# Neural-network predictions for possibly hypothetical materials (not calculations)

ML-DFT (r2SCAN) run on Ti3Al5 (I4/mmm), Al and Ti on each other's sites, charge: 0 finished: energy cost of swapping two nearby atoms = 1.16 eV
ML-r2SCAN+rVV10 run on K₄CdCl₆ (R-3c) finished: hole effective mass = 8.8 mₑ
ML-DFT (PBEsol) run on BaGa3 (Pnma) finished: formation energy from the elements = -0.43 eV atom⁻¹
ML-DFT (r2SCAN) run on V2GeMo (P63/mmc), neutral Ge vacancy, Ge-rich finished: ΔE_f = 3.14 eV
ML-r2SCAN+rVV10 with HSE06 band edges run on AlGaAs₂(100) [zincblende (110)]/Gd₃GaO₆(110) interface (remark: 4f levels left out) finished: band offset VBM(AlGaAs₂) − VBM(Gd₃GaO₆) = 2.79 eV
ML-r2SCAN+rVV10 with HSE06 band edges run on ScSb₃Te₆ (R-3m), hydrogen interstitial defect, under the most favorable growth conditions for the defect (remark: further charges may be stable) finished: defect formation energy with E_F halfway between the VBM and CBM = 1.69 eV
ML-r2SCAN+rVV10 run on hexagonal GaN(10-10)/cubic La₂O₃(110) interface (remark: this method failed a lab check) finished: interface separation energy = 1.57 J m⁻²
ML-r2SCAN+rVV10 with HSE06 band edges run on CuPd(110) on ScPO4(100) (zircon structure) finished: barrier height Φ_Bn = 2.39 eV